Learned estimates of DFT results for materials that may not exist (not calculations).

Q: What does ML-r²SCAN give for GaPd4Sb2 [C2/m]?
A: The electronic density of states at the Fermi level N(E_F) is 0.35 per eV per atom.

Q: What does ML-r²SCAN+rVV10 give for PdErSb2 [P4/nmm]?
A: The electronic density of states at the Fermi level N(E_F) is 0.52 per eV per atom.

Task: estimate the ML-r²SCAN result for PdCo2Zr8Sb4 [I-42m].
Answer: electronic density of states at the Fermi level N(E_F) 0.7 per eV per atom

Task: estimate the ML-r²SCAN+rVV10 result for AgZr2Sc2 [I4/mmm].
Answer: electronic density of states at the Fermi level N(E_F) 1.1 per eV per atom

Q: What does ML-r²SCAN give for Ti6BP2 [P-62m]?
A: The electronic density of states at the Fermi level N(E_F) is 0.29 per eV per atom.

Q: What does ML-r²SCAN give for Pt7Pd3BiAlBa2 [P4/mmm]?
A: The electronic density of states at the Fermi level N(E_F) is 0.48 per eV per atom.

Q: What does ML-r²SCAN give for PdFe15Nb8 [R-3m]?
A: The electronic density of states at the Fermi level N(E_F) is 0.9 per eV per atom.

Task: estimate the ML-r²SCAN result for Al3Y [Cmmm].
Answer: electronic density of states at the Fermi level N(E_F) 0.29 per eV per atom